## CaY2HfO6 (space group R3, no. 146)
ML-DFT (r2SCAN) results
vibrational free energy (600 K): -58 meV/atom